A fitted model's guesses.

[ML-r²SCAN] AlLiB8 (No. 31): ΔE_f = -0.11 eV/atom